Machine-learning estimates, not calculations

With ML-predicted HSE06, we obtain for Sr on the Hf site beside Cd in place of one Hf atom in monoclinic HfO2 (remark: shallow levels aren't counted) a 0/-1 thermodynamic level (from VBM) of 0.96 eV. Calculations on chlorine on the silicon site paired with a nitrogen atom at an interstitial site in 3C-SiC with ML-HSE06 (remark: shallow levels aren't counted) yield a transition level above valence band (+2/+1) of 1.07 eV.